Rough figures, taken from calculations and perturbed at random.

As for the Sn–Si complex (Sn$_\text{Ga}$–Si$_\text{Ga}$) in alpha-GaN, the binding energy (positive if they attract) (between neutral defects) with approximate HSE06 comes out at about -0.7 eV.
Using approximate HSE06, we find that the binding energy (positive if they attract) (between neutral defects) for the H–P complex (H$_\text{i}$–P$_\text{Si}$) in 4H-CSi (#186) is 2.41 eV.
We report the approximate HSE06 binding energy (positive if they attract) (between neutral defects) for the Si–Al complex (Si$_\text{i}$–Al$_\text{Si}$) in diamond cubic Si (#227) (remark: Al_Si–Si_i(+1) has rearranged away from the named sites) as 1.95 eV.
Approximate HSE06 puts the binding energy (positive if they attract) (between neutral defects) for the Zr–F complex (Zr$_\text{Al}$–F$_\text{O}$) in α-Al$_{2}$O$_{3}$ at about 2.07 eV.
Modelling F on S's site next to P on S's site in 2H-MoS2 (P63/mmc) with approximate HSE06, one finds that the binding energy (positive if they attract) (between neutral defects) is about 0.83 eV.
The approximate HSE06 functional places the binding energy (positive if they attract) (between neutral defects) for the Y–Hf complex (Y$_\text{Ge}$–Hf$_\text{Ge}$) in α-quartz GeO$_{2}$ (#152) (remark: Hf_Ge–Y_Ge(0) is lower with its parts further apart; Y_Ge can rearrange into a lower defect) at about 0.5 eV.
According to approximate HSE06, the binding energy (positive if they attract) (between neutral defects) for the Sn–Li complex (Sn$_\text{Ga}$–Li$_\text{Zn}$) in GaInO$_{4}$Zn (#10, ordered alloy structure) equals 3.10 eV.
[approximate HSE06] The binding energy (positive if they attract) (between neutral defects) for the Ti–Si complex (Ti$_\text{In}$–Si$_\text{In}$) in c-In$_{2}$O$_{3}$ is 0.44 eV.
Our approximate HSE06 estimate of the binding energy (positive if they attract) (between neutral defects) for the vacancy–Ge complex (V$_\text{Zr}$–Ge$_\text{Zr}$) in monoclinic O$_{2}$Zr (#14) (remark: the host may rearrange around Ge_Zr–v_Zr(0); the host may rearrange around v_Zr(0); v_Zr can rearrange into a lower defect) is about 0.97 eV.
When the Zn–Ca complex (Zn$_\text{Al}$–Ca$_\text{Al}$) in sapphire (Al$_{2}$O$_{3}$) is treated with approximate HSE06, the binding energy (positive if they attract) (between neutral defects) is 1.2 eV.
At the approximate HSE06 level, the binding energy (positive if they attract) (between neutral defects) for the Zr–Mg complex (Zr$_\text{Hf}$–Mg$_\text{Hf}$) in HfO$_{2}$ (#29) (remark: the host may rearrange around Mg_Hf(0)) is about 0.74 eV.
If you need the binding energy (positive if they attract) (between neutral defects) for the F–Sb complex (F$_\text{i}$–Sb$_\text{Si}$) in zinc blende GeSi (ordered alloy structure) (remark: F_i can rearrange into a lower defect), approximate HSE06 gives 1.47 eV.
The entry for O on Se's site next to Re on W's site in 2H-WSe2 (P63/mmc) (remark: the donor level of Re_W is probably too deep) records the approximate HSE06 binding energy (positive if they attract) (between neutral defects) as about -0.33 eV.
At the approximate HSE06 level, the binding energy (positive if they attract) (between neutral defects) for the H–B complex (H$_\text{i}$–B$_\text{Si}$) in sinoite (N$_{2}$OSi$_{2}$) is about 5.44 eV.
Evaluating the binding energy (positive if they attract) (between neutral defects) for the vacancy–Zn complex (V$_\text{Ga}$–Zn$_\text{Ga}$) in ZB AsGa (remark: Zn_Ga–v_Ga(0) can rearrange into a lower defect; the host may rearrange around Zn_Ga–v_Ga(0); Zn_Ga–v_Ga can rearrange into a lower defect; v_Ga can rearrange into a lower defect) with approximate HSE06 gives -0.11 eV.
In the approximate HSE06 description of the N–Al complex (N$_\text{O}$–Al$_\text{Si}$) in alpha-quartz O$_{2}$Si, the binding energy (positive if they attract) (between neutral defects) is 1.8 eV.
For the binding energy (positive if they attract) (between neutral defects) for the Ca–B complex (Ca$_\text{Ga}$–B$_\text{Ga}$) in wurtzite GaN, the approximate HSE06 value is about 1.1 eV.
